Estimates from a network trained on simulations for materials that may not exist

- Ga5As3Te3 (Cm, no. 8), temperature: 300: ML-r²SCAN isotopically pure average lattice thermal conductivity at 300 K (r2SCAN, BTE) 7.8 W/(m K)
- SnIn2ZnP4 (I-42m, no. 121), temperature: 300: ML-r²SCAN isotopically pure average lattice thermal conductivity at 300 K (r2SCAN, BTE) 43 W/(m K)
- Ga2Zn2O5 (Cmcm, no. 63), temperature: 300: ML-r2SCAN+rVV10 isotopically pure average lattice thermal conductivity at 300 K (r2SCAN, BTE) 7.6 W/(m K)
- BiGeTeSeI (R3m): ML-r2SCAN+rVV10 isotopically pure average lattice thermal conductivity at 300 K (r2SCAN, BTE) 1.51 W/(m K)
- WTiMgO6 (P4_2nm, no. 102), temperature: 300 K: ML-r²SCAN kL (no isotope scattering) 5.4 W/(m K)
- FeSrF4 (I4/mcm, no. 140), temperature: 300 K: ML-r2SCAN+U kL (no isotope scattering) 2.52 W/(m K)
- PbZn3Se4 (Pmmm, no. 47): ML-r²SCAN isotopically pure average lattice thermal conductivity at 300 K (r2SCAN, BTE) 1.36 W/(m K)
- Hf3NiSe6 (P6_3cm, no. 185), temperature: 300: ML-r2SCAN+rVV10 isotopically pure average lattice thermal conductivity at 300 K (r2SCAN, BTE) 2.98 W/(m K)
- Ni3(FeO4)2·4H2O (P-1, no. 2), temperature: 300 K: ML-r²SCAN kL (no isotope scattering) 6.2 W/(m K)
- VCaAgS4 (I-4, no. 82), temperature: 300 K: ML-r²SCAN kL (no isotope scattering) 0.56 W/(m K)
- In7Nb9Y2O22 (I-43m, no. 217), temperature: 300 K: ML-r²SCAN kL (no isotope scattering) 2.74 W/(m K)
- Sr2CaAs2Si2N8 (Pca2_1, no. 29), temperature: 300: ML-r²SCAN isotopically pure average lattice thermal conductivity at 300 K (r2SCAN, BTE) 1.89 W/(m K)